ML estimates for materials that may not exist (not calculations)

According to ML-r2SCAN+rVV10, Zn4Ni2Co (P63/mmc, #194) has a bulk modulus B of 147 GPa.

At the ML-DFT (r2SCAN) level, SnZr2 (I4/mmm, #139) shows a bulk modulus B of 107 GPa.

At the ML-r2SCAN+U level, TiMgTeO6 (P312, #149) shows a bulk modulus B of 129 GPa.

According to ML-DFT (r2SCAN), Ba2Sr2Si20Ag3 (P4, #75) has a bulk modulus B of 75 GPa.

At the ML-DFT (r2SCAN) level, Rh6CrMo (P-6m2, #187) shows a bulk modulus B of 265 GPa.

According to ML-DFT (r2SCAN), Pt2MgCaO6 (P3, #143) has a bulk modulus B of 136 GPa.

According to ML-DFT (r2SCAN), GaRu2Y4 (R-3m, #166) has a bulk modulus B of 84 GPa.

At the ML-DFT (r2SCAN) level, LiSn (P2/m) shows a bulk modulus B of 36.7 GPa.